# A fitted model's guesses for materials that may not exist (not first-principles results)

crystal & space group & method & estimated VBM–CBM gap [eV] \\
\hline
monoclinic LiO5SiTa & P21/c, #14 & ML-r²SCAN+U & 4.53 \\
tetragonal CoPt9Rh2 & P4/mmm, #123 & ML-r2SCAN & 0.00 \\